Estimates from a network trained on simulations for possibly hypothetical materials (not calculations).

Calculations on an As-on-B substitution in Sr3B2N4 (Pnnm) with ML-DFT-HSE06 (remark: further charges may be stable) yield an acceptor level (0/−1) above Ev of 2.86 eV. With ML-r²SCAN+rVV10 with HSE06 band edges, we obtain for Hf(0001) on TiO2(110) (brookite structure) an n-type barrier height of 0.21 eV. With ML-r²SCAN+rVV10, we obtain for hexagonal C (0001) with a hexagonal V2AlC (0001) overlayer (remark: this method failed a lab check) a work of separation per unit area of 1.79 J m⁻². Calculations on hexagonal ZrB2 (11-20) with a tetragonal In (101) overlayer with ML-r²SCAN+rVV10 (remark: this method failed a lab check) yield a work of separation per unit area of 2.42 J m⁻².